Estimates, from a fitted model

For each compound: ML-estimated band gap energy [eV]; ML-estimated polycrystalline bulk modulus [GPa]; ML-estimated enthalpy of formation [eV atom⁻¹]; ML-estimated rigidity modulus [GPa]
MnCr2CdO8 1.54 53 -1.76 26
TiCdSe3 0.64 53 -0.98 21
K2Zn(TiSe3)2 1.01 24 -1.28 14
Eu0.85Yb0.15H2 1.62 39 -0.69 26
SrZnSeO 3.07 65 -2.03 30
LiNd0.1Sb0.9S2 1.48 33 -0.88 18
Ba0.17Sr1.83ZnWO6 3.65 140 -2.72 56
Cs1.98Rb0.02WCl6 1.79 13 -1.70 6.9
K2ZnI2F2 4.33 21 -2.11 10
CuGa0.71In0.29S2 2.05 80 -0.70 33
Bi3NbO7 2.70 75 -1.79 45
MgCa2As2 1.74 47 -1.19 30
Cd0.97Mg0.03Te 1.58 41 -0.52 14
Cu2FeO2 1.52 120 -0.94 32
Li0.01Na0.99ScGe2O6 5.33 90 -2.54 49
LiMgV0.8P0.2O4 (Pnma, no. 62) 3.55 90 -2.71 53